Machine-learning estimates, not calculations

Calculations on a F(O)-Naᵢ pair in α-Al₂O₃ with estimated HSE06 hybrid DFT yield an E_b (positive = bound) for Fermi level at the conduction band minimum of 1.4 eV. Calculations on Fe on Si's site next to interstitial Na in Si2N2O (Cmc21) with surrogate HSE06 hybrid DFT yield an E_b (positive = bound) for neutral pair from neutral constituents of 5.85 eV. Calculations on an As(N)-Hf(Si) pair in β-Si₃N₄ (P6₃/m, no. 176) with ML-predicted HSE06 hybrid DFT yield an E_b (positive = bound) for neutral pair from neutral constituents of -0.11 eV. Calculations on a Fe(Zr)-Naᵢ pair in ordered Hf₀.₅Zr₀.₅O₂ (Pc, no. 7) (alloy with ordered site occupancy) with ML-HSE06 hybrid DFT yield an E_b (positive = bound) for Fe(Zr)⁻³ + Naᵢ⁰ → (Fe(Zr)-Naᵢ)⁻³ of 1.11 eV.